Nb2Pd3Se8 (space group Pbam), Ti_{Nb}, at the defect's most favorable μ limit by ML-r²SCAN with HSE06 band edges (remark: further charges may be stable) -> energy of defect formation with the Fermi level at the gap centre 0.4 eV
amorphous Ti57Nb32Ta11 oxide by ML-r²SCAN with HSE06's shift (remark: a learned potential made the glass; this method failed a lab check) -> predicted optical band gap (Tauc) 4.1 eV
Al4ZnHgS8 (space group Pccm) by ML-r²SCAN -> G 27 GPa
Be in Cu at 850 K by ML-r²SCAN -> free energy of solute segregation to grain boundaries -0.4 eV
film of ErAs on Si(001) by ML-r²SCAN with HSE06 band edges (remark: this method failed a lab check; 4f levels left out) -> Schottky barrier height for electrons 0.3 eV
CuGa2 on diamond(001) by ML-r²SCAN -> γ_int 3.8 J/m²
film of HfAl3 on AlAs(110) by ML-r²SCAN -> γ_int 1.2 J/m²
Ru (space group P63/mmc), isolated Ge solute atom by ML-r²SCAN -> dissolution energy from the elemental solute 0.2 eV
Ba8VGa2N9 (space group P212121), (001) surface by ML-r²SCAN -> IP 1.6 eV
Ca2Ta15O32 (space group R-3) by ML-r²SCAN -> formation energy -3.0 eV/atom
W3Al on an a-HfO2 substrate by ML-r²SCAN (remark: a learned potential made the glass; this method failed a lab check) -> effective workfunction Φ_eff 3.7 eV
Ba4Se3S (space group R-3m) by ML-HSE06 -> predicted band gap Eg 2.8 eV